Crystal  Symmetry  Case  Method  Result
ThPtPb  P-62m  (11-21) surface  ML-RPBE  adsorption energy of CH<sub>3</sub> calculated with the RPBE functional 0.57 eV
scandium digermanide  Cmcm  (041) surface  an ML model of the study of adsorption in HSE06 (starting from r2SCAN's structures)  E<sub>ads</sub> of OH (HSE06) -0.96 eV
NiInCo<sub>8</sub>  C222  (010) surface  ML-RPBE  E<sub>ads</sub>(C) from RPBE 2.29 eV
Pd5Ni2  Imm2  (010) surface  ML-RPBE  E<sub>ads</sub>(H) from RPBE -0.38 eV